Estimates, from a fitted model

Columns: ML-estimated band gap [electronvolts]; ML-estimated Debye temperature θ_D [kelvin]; ML-estimated thermal conductivity [W/m·K]
Fe$_{1.1}$B$_{0.9}$O$_{3}$ 2.51, 680, 16.8
Sr$_{2}$Ti(GeO$_{4}$)$_{2}$ 4.34, 360, 1.83
CsLaTe$_{3}$Hg (Cmcm) 1.89, 120, 0.473
CsBaAs$_{0.75}$P$_{0.25}$S$_{4}$ 3.01, 170, 0.76
SrYClO$_{2}$ (I4/mmm) 5.63, 360, 3.49
NaCa$_{2}$ReO$_{6}$ 2.48, 430, 2.42
Sm$_{2}$Sn$_{0.97}$Ge$_{0.03}$S$_{5}$ 1.56, 300, 1.25
Ba$_{1.97}$Hg$_{0.03}$YInTe$_{5}$ 1.34, 170, 0.64